Estimated by a model fitted to DFT

{"formula": "rhombohedral AlLaO3", "case": "interstitial Co diffusion, charge state 0", "xc": "ML-estimated r2SCAN", "migration barrier [eV]": 1.39}
{"formula": "TiN", "sg": "Fm-3m", "case": "B migration by the vacancy mechanism, rock-salt, on Ti's site, paired with a vacancy of Ti", "xc": "ML-predicted r2SCAN", "migration barrier [eV]": 3.08}
{"formula": "bixbyite Sc2O3", "case": "interstitial Ag diffusion, charge state +2", "xc": "ML-HSE06", "migration barrier [eV]": 1.5}
{"formula": "α-quartz GeO2", "case": "interstitial B diffusion, charge state +3", "xc": "ML-HSE06", "migration barrier [eV]": 0.78}